Machine-learning estimates, not calculations

compound, space group, case, functional, result
wurtzite GaN, -, C_{Ga}–P_{Ga} pair, ML-HSE06, binding energy of the complex (positive if bound) for (C_{Ga}–P_{Ga}) (q = +1) formed from C_{Ga} (q = +1) + P_{Ga} (q = 0) 1.58 eV
zinc blende AlAs, -, Nᵢ–Naᵢ pair, estimated HSE06, binding energy of the complex (positive if bound) for (Nᵢ–Naᵢ) (q = +1) formed from Nᵢ (q = 0) + Naᵢ (q = +1) 0.35 eV
3C-GaP, -, Sr_{Ga}–V_{P} pair, ML-estimated HSE06, binding energy of the complex (positive if bound) for (Sr_{Ga}–V_{P}) (q = -2) formed from Sr_{Ga} (q = -1) + V_{P} (q = -1) 0.95 eV
fluorite CaF₂, -, Li_{Ca}–Nᵢ pair, ML-estimated HSE06, binding energy of the complex (positive if bound) for (Li_{Ca}–Nᵢ) (q = +2) formed from Li_{Ca} (q = 0) + Nᵢ (q = +2) 2.2 eV
monoclinic Ga₂O₃, -, F_{O}–Se_{O} pair, estimated HSE06, binding energy of the complex (positive if bound) for (F_{O}–Se_{O}) (q = +5) formed from F_{O} (q = +1) + Se_{O} (q = +4) -0.98 eV
C-type Y₂O₃, -, Sn_{Y}–Kᵢ pair, ML-HSE06, binding energy of the complex (positive if bound) for (Sn_{Y}–Kᵢ) (q = +2) formed from Sn_{Y} (q = +1) + Kᵢ (q = +1) 0.05 eV
quartz (SiO₂), P3₂21, Ga_{O}–S_{O} pair, estimated HSE06, binding energy of the complex (positive if bound) for (Ga_{O}–S_{O}) (q = 0) formed from Ga_{O} (q = 0) + S_{O} (q = 0) 1.02 eV
monoclinic ZrO₂, -, B_{Zr}–Naᵢ pair, ML-HSE06, binding energy of the complex (positive if bound) for (B_{Zr}–Naᵢ) (q = 0) formed from B_{Zr} (q = -1) + Naᵢ (q = +1) 1.3 eV
rhombohedral perovskite LaAlO₃, -, Sb_{La}–Oᵢ pair, surrogate HSE06, binding energy of the complex (positive if bound) for Fermi energy at the conduction band edge 0.28 eV
cubic MgO, Fm3̄m, C_{Mg}–P_{Mg} pair, ML-estimated HSE06, binding energy of the complex (positive if bound) for (C_{Mg}–P_{Mg}) (q = -1) formed from C_{Mg} (q = 0) + P_{Mg} (q = -1) 3.9 eV
ZB InP, -, Si_{In}–W_{In} pair, ML-predicted HSE06, binding energy of the complex (positive if bound) for Fermi energy at the conduction band edge 0.06 eV
m-HfO₂, -, Nb_{Hf}–Fᵢ pair, ML-predicted HSE06, binding energy of the complex (positive if bound) for (Nb_{Hf}–Fᵢ) (q = +1) formed from Nb_{Hf} (q = +1) + Fᵢ (q = 0) -0.02 eV
monoclinic InGaZnO₄, P2/m, "Hf_{In}–Beᵢ pair, an ordered alloy", surrogate HSE06, binding energy of the complex (positive if bound) for Fermi energy at mid-gap -0.54 eV
zinc blende GaAs, -, Mn_{Ga}–P_{As} pair, estimated HSE06, binding energy of the complex (positive if bound) for neutral defects 0.22 eV
α-Al₂O₃, -, complex of Li replacing Al and a vanadium interstitial, ML-predicted HSE06, binding energy of the complex (positive if bound) for Fermi energy at mid-gap 2.52 eV
zinc blende Si₀.₅Ge₀.₅, -, "B_{Si}–Ca_{Si} pair, an ordered alloy", ML-estimated HSE06, binding energy of the complex (positive if bound) for (B_{Si}–Ca_{Si}) (q = -2) formed from B_{Si} (q = -1) + Ca_{Si} (q = -1) 0.08 eV